Neural-network predictions for known or invented materials.

ML-r2SCAN run on Y2Sc2Ge2C (I4/mmm) finished: product of resistivity and mean free path = 158 ×10⁻¹⁶ Ω m²
ML-r2SCAN run on IrNi3B2 (P-6) finished: atomisation energy per atom = 5.79 eV atom⁻¹